# Neural-network predictions for real and hypothetical materials

crystalline VTi on amorphous Al2O3 with 2 O/nm² between them; ML-r²SCAN (remark: a learned potential made the glass); unrelaxed W_ad 3.49 J/m²
crystalline NbTa on amorphous ZrO2; ML-r²SCAN (remark: a learned potential made the glass); unrelaxed W_ad 3.52 J/m²
ZrO2 with a Hf3Al overlayer; ML-r²SCAN (remark: a learned potential made the glass); unrelaxed W_ad 4.01 J/m²
HfSiO4 with a Cu3Be overlayer; ML-r²SCAN (remark: a learned potential made the glass); unrelaxed W_ad 1.08 J/m²
HfO2 with a La3Ni overlayer; ML-r²SCAN (remark: a learned potential made the glass); unrelaxed W_ad 3.13 J/m²
Al2O3 with a NiTa overlayer, with 4.5 O/nm² at the interface; ML-r²SCAN (remark: a learned potential made the glass); unrelaxed W_ad 2.43 J/m²
ZrO2 with a CdZr overlayer; ML-r²SCAN (remark: a learned potential made the glass); unrelaxed W_ad 2.16 J/m²
Al2O3 with a largely disordered Mo3La overlayer; ML-r²SCAN (remark: a learned potential made the glass); unrelaxed W_ad 3.31 J/m²
Al2O3 with a crystalline TaC overlayer; ML-r²SCAN (remark: a learned potential made the glass); unrelaxed W_ad 1.45 J/m²
SiO2 with a GaOs overlayer; ML-r²SCAN (remark: a learned potential made the glass); unrelaxed W_ad 0.16 J/m²
ZrO2 with a crystalline Mn overlayer; ML-r²SCAN (remark: a learned potential made the glass); unrelaxed W_ad 2.95 J/m²
SiO2 with a Mn3Co overlayer; ML-r²SCAN (remark: a learned potential made the glass); unrelaxed W_ad 1.27 J/m²